Estimates for ideal, clean interfaces

crystal  theory  remark  result
cubic Pb(100)/cubic TiW(100) [bcc (100)] interface  surrogate r2SCAN+rVV10  -  work per unit area to separate the interface into two free surfaces 2.3 J m⁻²
orthorhombic CaTi2O4(001)/orthorhombic ScAlO3(100) interface  surrogate r2SCAN+rVV10  this method failed a lab check: work of separation  work per unit area to separate the interface into two free surfaces 1.6 J m⁻²
cubic Pd(100)/orthorhombic In4Te3(010) interface  surrogate r2SCAN+rVV10  this method failed a lab check: work of separation  work per unit area to separate the interface into two free surfaces 1.8 J m⁻²
hexagonal Ti(10-11)/orthorhombic ZrGe(001) interface  surrogate r2SCAN+rVV10  -  work per unit area to separate the interface into two free surfaces 3.5 J m⁻²
Sn(100) on wurtzite-type ZnO(11−20)  surrogate r2SCAN+rVV10  this method failed a lab check: a work of adhesion's change between two substrates  reversible work per unit area to separate the interface into two free surfaces 0.9 J m⁻²
I-42d CuGaTe2(110) on P42/ncm AuBr(001)  surrogate r2SCAN+rVV10  -  work per unit area to separate the interface into two free surfaces 0.2 J m⁻²
orthorhombic Sr2Nb2O7(010)/cubic ThO2(110) interface  surrogate r2SCAN+rVV10  -  work per unit area to separate the interface into two free surfaces 1.8 J m⁻²
Cmcm YGe3(010) on P6422 TaSi2(10-10)  surrogate r2SCAN+rVV10  -  work per unit area to separate the interface into two free surfaces 2.8 J m⁻²
tetragonal TiAl(001)/orthorhombic Cr3C(011) interface  surrogate r2SCAN+rVV10  -  work per unit area to separate the interface into two free surfaces 5.3 J m⁻²
SiO2(101) (I-42d)/monoclinic TiS3(001) interface  surrogate r2SCAN+rVV10  -  work per unit area to separate the interface into two free surfaces 0.6 J m⁻²
P63/mmc LiO(0001) on P-3m1 MgI2(0001)  surrogate r2SCAN+rVV10  -  work per unit area to separate the interface into two free surfaces 0.3 J m⁻²
tetragonal BaHCl(001)/orthorhombic Ba3P4(010) interface  surrogate r2SCAN+rVV10  -  work per unit area to separate the interface into two free surfaces 0.3 J m⁻²
hexagonal TaB2(10-11)/hexagonal Ti3AlC2(0001) interface  surrogate r2SCAN+rVV10  -  work per unit area to separate the interface into two free surfaces 4.5 J m⁻²
cubic KCl(100)/tetragonal LaCuOS(001) interface  surrogate r2SCAN+rVV10  -  work per unit area to separate the interface into two free surfaces 0.5 J m⁻²
P-4m2 CdZnTe2(112) [zincblende (110)] on Fd-3m Ag2MoO4(110)  surrogate r2SCAN+rVV10  -  work per unit area to separate the interface into two free surfaces 0.7 J m⁻²
hexagonal Cd(0001)/hexagonal MoSe2(0001) interface  surrogate r2SCAN+rVV10  this method failed a lab check: work of separation  work per unit area to separate the interface into two free surfaces 0.5 J m⁻²
cubic InP(100)/cubic CoCr2O4(100) interface  surrogate r2SCAN+rVV10  -  work per unit area to separate the interface into two free surfaces 2.3 J m⁻²
TiO2(112) (I4_1/amd)/tetragonal SnO(001) interface  surrogate r2SCAN+rVV10  -  work per unit area to separate the interface into two free surfaces 0.5 J m⁻²
rhombohedral LiPb(10-11)/hexagonal Pt2Si3(0001) interface  surrogate r2SCAN+rVV10  -  work per unit area to separate the interface into two free surfaces 2 J m⁻²
trigonal Ge2Sb2Te5(0001)/TiO2(101) (I4_1/amd) interface  surrogate r2SCAN+rVV10  -  work per unit area to separate the interface into two free surfaces 0.3 J m⁻²
W(110) (Im-3m)/cubic NdHg(111) interface  surrogate r2SCAN+rVV10  -  work per unit area to separate the interface into two free surfaces 3.1 J m⁻²
cubic Nb3Sn(110)/cubic BaZrO3(100) interface  surrogate r2SCAN+rVV10  this method failed a lab check: work of separation  work per unit area to separate the interface into two free surfaces 2.1 J m⁻²
Fm-3m Ag(111) on P-3m1 Nd2O2Se(0001)  surrogate r2SCAN+rVV10  this method failed a lab check: work of separation  work per unit area to separate the interface into two free surfaces 0.8 J m⁻²
tetragonal MoSi2(110)/tetragonal Hf3Ge2(111) interface  surrogate r2SCAN+rVV10  -  work per unit area to separate the interface into two free surfaces 3.5 J m⁻²
tetragonal In(101)/orthorhombic SrGa2Te4(010) interface  surrogate r2SCAN+rVV10  this method failed a lab check: work of separation  work per unit area to separate the interface into two free surfaces 0.4 J m⁻²
hexagonal AlN(0001)A/orthorhombic TcP3(100) interface  surrogate r2SCAN+rVV10  -  work per unit area to separate the interface into two free surfaces 3.6 J m⁻²
Cmc21 Si2N2O(110) on I-43d Sc4C3(100)  surrogate r2SCAN+rVV10  -  work per unit area to separate the interface into two free surfaces 3 J m⁻²
trigonal SiTe2(0001)/orthorhombic SrY2O4(100) interface  surrogate r2SCAN+rVV10  this method failed a lab check: work of separation  work per unit area to separate the interface into two free surfaces 0.4 J m⁻²
tetragonal Pd4S(100)/orthorhombic CaTiO3(001) interface  surrogate r2SCAN+rVV10  this method failed a lab check: work of separation  work per unit area to separate the interface into two free surfaces 1.2 J m⁻²
P21/c Pd7Se2(001) on Pnma CaSnO3(010)  surrogate r2SCAN+rVV10  this method failed a lab check: work of separation  work per unit area to separate the interface into two free surfaces 1.6 J m⁻²
cubic ZnAl2O4(110)/orthorhombic LaGaO3(100) interface  surrogate r2SCAN+rVV10  -  work per unit area to separate the interface into two free surfaces 3.2 J m⁻²
cubic VH2(110)/cubic PdAs2(110) interface  surrogate r2SCAN+rVV10  -  work per unit area to separate the interface into two free surfaces 2 J m⁻²